At the ML-r2SCAN meta-GGA level, a-Co0.55Fe0.37Si0.05Zr0.03 (remark: a learned potential made the glass; the modulus is about 15% above a fully relaxed glass's) shows a Young's modulus E of 157 GPa.
According to ML-r2SCAN+rVV10, melt-quenched amorphous In0.66Ga0.24Si0.1O1.55 (remark: a learned potential made the glass) has a Young's modulus E of 104 GPa.
According to ML-r2SCAN+rVV10, melt-quenched amorphous Se0.43Si0.42In0.15 (remark: a learned potential made the glass) has a Young's modulus E of 39.5 GPa.
According to ML-r2SCAN+rVV10, amorphous Si31Ga62H7 at 2.535 g/cm³ (remark: a learned potential made the glass) has a Young's modulus E of 107 GPa.
According to ML-r2SCAN+rVV10, amorphous Ge25Te67Se8 (remark: a learned potential made the glass) has a Young's modulus E of 19.5 GPa.
At the ML-r2SCAN+rVV10 level, melt-quenched amorphous silicon hafnium oxynitride (Si0.9Hf0.1O0.428N1.048) (remark: a learned potential made the glass) shows a Young's modulus E of 197 GPa.
At the ML-r2SCAN+rVV10 level, melt-quenched amorphous Si0.71Ge0.17Sn0.12Ox (remark: a learned potential made the glass) shows a Young's modulus E of 63 GPa.
At the ML-r2SCAN+rVV10 level, melt-quenched amorphous Te0.48Ge0.34Sb0.18 (remark: a learned potential made the glass) shows a Young's modulus E of 27.1 GPa.